Formula  Space group  Case  Method  Remark  Result
hexagonal AgAl2I2 (0001) surface  P-6m2  -  ML-r2SCAN+rVV10  -  work function 4.11 eV
germanium monosulfide (100) (Pnma)/magnesium cyanamide (11-20) (R-3m) interface  -  -  ML-r2SCAN+rVV10 with HSE06 band edges  -  VBM of the film relative to the substrate 1.11 eV
cubic K2ScH3O3  F-43m  -  ML-PBEsol  -  predicted VBM–CBM gap 4.08 eV
triclinic C6H20Br2N2O2  P-1  -  ML-r2SCAN and r2SCAN+rVV10  -  high-frequency relative permittivity 2.51
dicalcium silicide (011) (Pnma) covered by niobium arsenide (001) (I41md)  -  -  ML-r2SCAN+rVV10  this method failed a lab check  work of separation 2.28 J/m2
rhombohedral KDyS2 (10-14) surface  R-3m  -  ML-r2SCAN  -  specific surface energy 0.45 J/m2
tetragonal Hf2Ni  I4/mcm  -  ML-r2SCAN  -  bulk resistivity at room temperature 98 μΩ cm
Ba3Si2  P4/mbm  (001) surface  ML-r2SCAN  -  work function 2.18 eV
interface of In0.5Ga0.5As0.3125P0.6875 with Al0.125Ga0.875As0.625P0.375 on a (001) AlAs0.3125P0.6875 substrate  -  -  ML-HSE06 with spin–orbit coupling  this method failed a lab check  VBM of the first layer relative to the second layer 0.07 eV
tetragonal Y5Rh4Sn  P4/mmm  -  ML-HSE06  -  predicted VBM–CBM gap 0.00 eV
HgZn7Se8  F-43m  Zn migration by the interstitial mechanism, charge: 2, path: the easiest  ML-HSE06 on a learned potential's paths  -  barrier height for migration 0.76 eV
trivanadium silicide/β-Ga2O3(-201) interface  -  -  ML-r2SCAN  -  interface energy per unit area -0.68 J/m2